formula & symmetry & method & largest thickness coupling k2 [%] \\
\hline
Lu(H₂PO₄)₃ & R3c & ML-r2SCAN & 2.4 \\